- Sr2YKHg2O6 [P21/m]: ML-r²SCAN shear modulus of elasticity 21.0 GPa
- nickel platinum selenide Ni2Pt3Se8 [C2/m, No. 12]: ML-r2SCAN+U shear modulus of elasticity 26.7 GPa
- KSr2Ca2Pt4Ni2P6 [P-3m1, No. 164]: ML-r²SCAN shear modulus of elasticity 39.3 GPa
- intermetallic Mn2Pd3 [I4/mmm, No. 139]: ML-r²SCAN shear modulus of elasticity 64 GPa
- Zn2CrGa2RhAu2 [Cmme]: ML-r²SCAN shear modulus of elasticity 37.7 GPa
- CaPt6Ga4 [P-6m2]: ML-r²SCAN shear modulus of elasticity 50 GPa
- Na4BaS3 [R-3m]: ML-r2SCAN+rVV10 shear modulus of elasticity 21.0 GPa
- V12Hg3TeC8 [P1, No. 1]: ML-r²SCAN shear modulus of elasticity 84 GPa
- CuGe2Te4 [P-42m, No. 111]: ML-r2SCAN+rVV10 shear modulus of elasticity 12.5 GPa
- intermetallic MgPd2Au [P4/mmm, No. 123]: ML-r²SCAN shear modulus of elasticity 48.1 GPa
- yttrium magnesium manganese nitride YMg5MnN5 [P2_1/c, No. 14]: ML-r²SCAN shear modulus of elasticity 77 GPa
- intermetallic K3Pt4Cd4 [I-43m, No. 217]: ML-r²SCAN shear modulus of elasticity 21.2 GPa
- intermetallic Pd2AgBi [Fm-3m, No. 225]: ML-r2SCAN+rVV10 shear modulus of elasticity 23.0 GPa
- intermetallic CuAu3 [I4/mmm, No. 139]: ML-r²SCAN shear modulus of elasticity 26.4 GPa
- lanthanum titanium bismuth antimonide La3Ti6Bi4Sb5 [Pmmm, No. 47]: ML-r²SCAN shear modulus of elasticity 40.6 GPa
- P2Te3 [R3c, No. 161]: ML-r2SCAN+D4 shear modulus of elasticity 8.6 GPa
- intermetallic Sr13Ir2 [P-1, No. 2]: ML-r²SCAN shear modulus of elasticity 7.9 GPa
- V6CoAu [Pm-3]: ML-r²SCAN shear modulus of elasticity 101 GPa
- CaScCu4Al4Ge4 [P-3m1, No. 164]: ML-r²SCAN shear modulus of elasticity 57 GPa
- yttrium hafnium germanide YHfGe2 [P-4m2, No. 115]: ML-r²SCAN shear modulus of elasticity 47.5 GPa
- MnO(SeO4) [P4/n]: ML-r2SCAN+U+rVV10 shear modulus of elasticity 46.5 GPa
- BaLa2Ti8Zn2Pd7 [Pm, No. 6]: ML-r²SCAN shear modulus of elasticity 26.9 GPa
- cobalt aluminum silicide Co2AlSi [P-3m1, No. 164]: ML-r²SCAN shear modulus of elasticity 115 GPa
- intermetallic Li8AuCu [P4mm, No. 99]: ML-r²SCAN shear modulus of elasticity 9.8 GPa